* a-In0.54Al0.46O1.5: ML-r²SCAN+rVV10 (remark: a learned potential made the glass) formation energy -2.43 eV/atom
* Si2SeTe [P21/m]: ML-r²SCAN+rVV10 energy of formation 0.05 eV per atom
* Pbca HfO2(010) on P21/c Sc2Si2O7(011): ML-r²SCAN+rVV10 with HSE06 band edges valence offset (film less substrate) -0.10 eV
* Ga(NH3)F3 [#39]: ML-r²SCAN+rVV10 mean electron mass 0.53 electron masses
* SrHfZr2Pb2O9 [R3]: ML-DFT-r2SCAN mean electron mass 0.57 electron masses
* trirutile Ta2VO6, neutral vacancy on the vanadium sublattice, at the V-rich extreme: ML-r²SCAN+U defect formation energy 2.01 eV
* ordered Rb0.5Na0.5Ca2LaF8 [#86], vacancy on the Na sublattice: ML-DFT-HSE06 (remark: further charges may be stable) transition level above valence band (+1/0) 0.69 eV
* (211) Al2ReSi surface [#140]: ML-DFT-r2SCAN work function 4.38 eV